Surrogate-model predictions

Crystal; Functional; Remark; Work of separation [J/m2]
RuO2 (101) [P4_2/mnm]/GaN (110) [F-43m]; ML-predicted r2SCAN+rVV10; this method failed a lab check: work of separation; 2.16